Surrogate-model predictions

At the surrogate r²SCAN+rVV10 level, the V2B3(010)/iridium oxide (110) interface shows a work of separation (WoS) of 4.5 J m⁻².